Learned estimates of DFT results for real and hypothetical materials:

ML-r2SCAN meta-GGA gives CaSb₂O₄ (space group R32, no. 155) a position of the strongest infrared absorption band of 468 cm^-1. ML-r2SCAN meta-GGA predicts that AgGaCeS₄ (space group P1̄, no. 2) has a position of the strongest infrared absorption band of 237 cm^-1. ML-r²SCAN+U and PBEsol+U predicts that DyVOS₂ (space group C2/m, no. 12) has a position of the strongest infrared absorption band of 398 cm^-1. ML-r²SCAN+rVV10 and r²SCAN predicts that Tl₂PdCl₆ (space group Fm3̄m, no. 225) has a position of the strongest infrared absorption band of 322 cm^-1. ML-r2SCAN meta-GGA gives NaCu6Sb3S10 (space group F-43m) a position of the strongest infrared absorption band of 288 cm^-1. ML-r²SCAN+U and HSE06 gives Gd4CaMn3O12 (space group P-1) a position of the strongest infrared absorption band of 385 cm^-1. ML-r2SCAN meta-GGA predicts that LaY2RhO6 (space group R-3) has a position of the strongest infrared absorption band of 424 cm^-1. ML-r²SCAN+U and HSE06 gives Cd₂YVO₆ (space group C2/m, no. 12) a position of the strongest infrared absorption band of 468 cm^-1.